Surrogate-model predictions

We ran estimated DFT-HSE06 on La on Si's site next to interstitial O in beta-Si3N4 [P63/m] and found that its Eb for La_Si[+] + O_i[0] -> (La_Si–O_i)[+] (isolated defects minus complex) is 1.52 eV. When a Ga-on-N antisite defect adjacent to an interstitial Mn atom in GaN is calculated with estimated DFT-HSE06, the Eb for Ga_N[0] + Mn_i[+] -> (Ga_N–Mn_i)[+] (isolated defects minus complex) is 2.01 eV. When Ta on Hf's site next to interstitial Cr in monoclinic HfO2 [P21/c] is calculated with estimated DFT-HSE06, the Eb for Ta_Hf[0] + Cr_i[0] -> (Ta_Hf–Cr_i)[0] (isolated defects minus complex) is 0.56 eV. When a Li-on-In substitution adjacent to a W-on-Ga substitution in CuAu-I ordered In0.5Ga0.5As (an ordered alloy) is calculated with ML-DFT-HSE06, the Eb for Fermi energy at the valence band edge (isolated defects minus complex) is 0.84 eV.